Surrogate-model predictions for known or invented materials (not first-principles results)

* Ni13Ge2 in P-1, (113) surface: ML-RPBE energy of oxygen adsorption with the revised Perdew–Burke–Ernzerhof (RPBE) functional 0.22 eV